Surrogate-model predictions

compound  case  theory  binding energy (positive if they attract) (Al_Hf(+1) + Lu_Hf(+1) → Al_Hf–Lu_Hf(+2)) [eV]
polar orthorhombic HfO2  Al_Hf-Lu_Hf pair  ML-HSE06  1.24